Calculated results with some random noise added

At the approximate HSE06 level, Hf replacing an Al atom next to a vacant Al site in 2H-AlN shows a ε(+2/+1) referenced to the valence band edge of 0.48 eV.

According to approximate HSE06, the As_Si-N_i pair in 4H-SiC in P63mc has a ε(+2/+1) − E_V of 0.63 eV.